compound & symmetry & case & method & remark & result \\
\hline
Nb3Ir (111) surface & Fm-3m & - & ML-RPBE & - & ΔE_OH* (RPBE) -1.63 eV \\
MoSi2 (110)/monolayer phosphorene contact & - & - & ML-r2SCAN+rVV10 & - & unrelaxed work of adhesion 1.70 J/m^2 \\
TiMnSr4O8 & Cmmm & manganese–titanium anti-site defect pair, charge: 0 & ML-r2SCAN+U & - & site-exchange energy for two neighboring atoms 0.15 eV \\
MoZnBa2O6 & Fm-3m & point defect Al_{Zn}, under the most favorable growth conditions for the defect & ML-r2SCAN with HSE06 band edges & further charges may be stable & defect formation energy at mid-gap -1.08 eV \\
Mo2NdTlO8 & P4/nnc & - & ML-DFT (r2SCAN) & - & ε_inf 3.92 \\
a-P19.9Ba17.6O53.2N9.4 & - & - & ML-r2SCAN with HSE06's shift & a learned potential made the glass; this method failed a lab check & predicted optical band gap E_g from the Tauc plot 5.40 eV \\
K2TcH9 & P63cm & - & ML-DFT (r2SCAN) & - & m_h* 13.4 m0 \\
P3121 Te(10-10) on I4/mmm Ba2ZrO4(001) & - & - & ML-r2SCAN+rVV10 & this method failed a lab check & work of separation 0.46 J/m^2 \\
FeCdBO4 & Pnma & - & ML-hybrid DFT (HSE06) & - & predicted energy band gap 3.43 eV \\
GaAuLa & P63/mmc & neutral point defect V_{La}, under lanthanum-rich conditions & ML-DFT (r2SCAN) & - & ΔE_f 3.37 eV \\
tetragonal Ca2ZnN2 (001)/cubic InP (111)B heterointerface & - & - & ML-r2SCAN+rVV10 with HSE06 band edges & - & band offset VBM(Ca2ZnN2) − VBM(InP) 0.38 eV \\
amorphous germanium-tellurium-selenium (17 at.% Ge, 26 at.% Te and 57 at.% Se) & - & - & ML-DFT (r2SCAN) & a learned potential made the glass & DC dielectric constant 13.1 \\
V2TaTiO5N & P1 & temp. 300 K & ML-DFT (r2SCAN) & - & phonon thermal conductivity of the isotopically pure crystal 12.5 W m-1 K-1 \\
PtCu5Au2 & I4/mmm & - & ML-DFT (r2SCAN) & - & free-carrier plasma frequency 6.56 eV \\
β-AlIn0.25Ga0.75O3/β-Al0.5In0.25Ga1.25O3 (substrate: β-Al0.75In0.25GaO3(001)) & - & - & an ML model of a dielectric-dependent hybrid with spin–orbit coupling & this method failed a lab check & band offset CBM(β-Al0.5In0.25Ga1.25O3) − CBM(β-AlIn0.25Ga0.75O3) -0.34 eV \\
La3Zn2Si4Pt2 & P1 & - & ML-DFT (r2SCAN) & - & shear modulus of elasticity 52 GPa \\